Surrogate-model predictions

Formula & Functional & Remark & Work of separation [J/m²] \\
\hline
Pnma PdSi(111) grown on Pm3̄m AuZn(110) & surrogate r2SCAN+rVV10 & - & 2.2 \\
P6̄2m TaN(101̄0) grown on I4/mmm KAgO(110) & surrogate r2SCAN+rVV10 & this method failed a lab check: work of separation & 3.2 \\
P6₃22 Ni₃N(101̄1) grown on P6₃/mmc SrAgP(101̄2) & surrogate r2SCAN+rVV10 & this method failed a lab check: work of separation & 2.9 \\
R-3m Ba3As2O8(0001) on R-3m Ba3Nb2O8(0001) & surrogate r2SCAN+rVV10 & - & 1.5 \\
I4/mcm Ta2Si(101) on P42/mnm V8N(110) & surrogate r2SCAN+rVV10 & - & 4.7 \\
BN(110) (zinc blende structure) covered by Li(110) & surrogate r2SCAN+rVV10 & this method failed its lab check & 1.5 \\
Fm-3m ThN(100) on Ama2 Sr2GeSe4(100) & surrogate r2SCAN+rVV10 & this method failed a lab check: work of separation & 1.4 \\
I222 Ag₂BaSnSe₄(010) grown on R3̄m Ba₂PCl(0001) & surrogate r2SCAN+rVV10 & - & 0.6 \\
GeO₂(0001) (quartz structure) covered by CuPd(110) & surrogate r2SCAN+rVV10 & this method failed a lab check: a work of adhesion's change between two substrates & 0.6 \\
Cmcm ZrSi(111) grown on Pnnm NiSb₂(010) & surrogate r2SCAN+rVV10 & - & 1.6 \\
Fm3̄m Co₂MnGe(110) grown on Fd3̄m PrPt₂(100) & surrogate r2SCAN+rVV10 & - & 3.2 \\
Os(0001) on HfGeO4(112) (scheelite structure) & surrogate r2SCAN+rVV10 & this method failed a lab check: a work of adhesion's change between two substrates & 2 \\
Fm3̄m NdSb(100) grown on Pm3̄m ScAl₃(100) & surrogate r2SCAN+rVV10 & - & 1.3 \\
Fm3̄m YB₁₂(110) grown on Fd3̄m MgIn₂S₄(100) & surrogate r2SCAN+rVV10 & this method failed a lab check: work of separation & 1.7 \\
P63/mmc Pm(0001) on Pm-3m SmRh(111) & surrogate r2SCAN+rVV10 & - & 2.9 \\
Fm3̄m Ca(111) grown on P6/mmm YCu₅(101̄0) & surrogate r2SCAN+rVV10 & - & 2 \\
P6/mmm TaB2(10-11) on P63mc MgTe(10-10) & surrogate r2SCAN+rVV10 & this method failed a lab check: work of separation & 0.8 \\
Fm-3m Ir2P(111) on Pm-3m TmIn3(100) & surrogate r2SCAN+rVV10 & - & 3.1 \\
Pnma BaBr₂(101) grown on C2/c Nb₂O₅(001) & surrogate r2SCAN+rVV10 & - & 0.6 \\
Im3̄m Na(110) grown on Pm3̄m VRh₃(100) & surrogate r2SCAN+rVV10 & - & 1.5 \\
Pm-3n Nb3Sn(111) on Pm-3m VRh3(100) & surrogate r2SCAN+rVV10 & - & 4.5 \\
Immm RbO(011) grown on R3̄m RbLuO₂(101̄4) & surrogate r2SCAN+rVV10 & - & 0.3 \\
I4/m Ti₅Se₄(100) grown on I4₁/amd SrCu₂O₂(100) & surrogate r2SCAN+rVV10 & this method failed a lab check: work of separation & 0.8 \\
Pm3̄m LaB₆(111) grown on P6₃/mmc MoTe₂(0001) & surrogate r2SCAN+rVV10 & this method failed a lab check: work of separation & 0.5 \\
Pm3̄m ZrRu(100) grown on R3̄m RbLaO₂(0001) & surrogate r2SCAN+rVV10 & this method failed a lab check: work of separation & 0.5 \\
R3̄m AgScO₂(0001) grown on R3̄c RhF₃(011̄2) & surrogate r2SCAN+rVV10 & - & 1.2 \\
Pa3̄ MgTe₂(110) grown on P2₁/m ZrS₃(001) & surrogate r2SCAN+rVV10 & - & 0.2 \\
Fm3̄m PrH₂(111) grown on Pm3̄m MgAg(110) & surrogate r2SCAN+rVV10 & - & 1.3 \\
Pm3̄m HfRu(100) grown on P2₁/c Ba₃P₁₄(010) & surrogate r2SCAN+rVV10 & this method failed a lab check: work of separation & 3 \\
P6/mmm YSi₂(101̄0) grown on F4̄3m AlP(110) & surrogate r2SCAN+rVV10 & this method failed a lab check: work of separation & 0.8 \\
Fm3̄m Co₂MnSi(211) grown on Pm3̄m VIr₃(100) & surrogate r2SCAN+rVV10 & - & 5.1 \\
YB₆(111) (calcium hexaboride type) covered by Ti(0001) & surrogate r2SCAN+rVV10 & this method has passed no lab check, and failed one on pairs that react & 3.9 \\